Properties predicted by machine learning for known or invented materials (not first-principles results)

Calculations on glassy Zr₇₁Fe₆N₂₃ (3.092 g/cc) with ML-r²SCAN+rVV10 (remark: a learned potential made the glass; the potential biases the coordination) yield a mean coordination number (MCN) of 8.3.
Calculations on Sc₄ZrPd (P4/mmm) with ML-r2SCAN yield a stiffness matrix element C44 of 45.9 GPa.
Calculations on Zn₁₂In₁₂Ge₃Pd₄Au₁₇ (Amm2) with ML-r2SCAN yield a reflectivity for light of wavelength 650 nm of 75.3 %.
Calculations on SrLaNiSi (R3m) with ML-r²SCAN+rVV10 yield a lateral contraction ratio ν of 0.337.